Task: estimate the ML-r2SCAN+rVV10 result for Mo2InSnTe4 (#121).
Answer: interband ε_2 at 2 eV 11.0

Task: estimate the ML-r2SCAN result for InMo2Se4 (#166).
Answer: interband ε_2 at 2 eV 8.1

Task: estimate the ML-r2SCAN result for HfTiCAs (P63mc).
Answer: interband ε_2 at 2 eV 15.8

Task: estimate the ML-r2SCAN result for Mg2Pd4GeSb (#166).
Answer: interband ε_2 at 2 eV 7.6

Task: estimate the ML-r2SCAN result for La2Pd6Cu (#12).
Answer: interband ε_2 at 2 eV 19.3

Q: What does ML-r2SCAN give for Cu3TeSi (#63)?
A: The interband ε_2 at 2 eV is 13.4.

Q: What does ML-r2SCAN give for Nb2Co (#140)?
A: The interband ε_2 at 2 eV is 31.6.

Q: What does ML-r2SCAN give for Nb3Al3VFe2Ag7 (#123)?
A: The interband ε_2 at 2 eV is 20.3.

Task: estimate the ML-r2SCAN result for Pt4GaP5 (C2/m).
Answer: interband ε_2 at 2 eV 16.9

Task: estimate the ML-r2SCAN result for Sr4SN3 (P63/mmc).
Answer: interband ε_2 at 2 eV 0.85

Task: estimate the ML-r2SCAN+rVV10 result for ZnSbBi (P3m1).
Answer: interband ε_2 at 2 eV 21.2

Task: estimate the ML-r2SCAN result for Hf7Mg2TiCo10 (#123).
Answer: interband ε_2 at 2 eV 17.8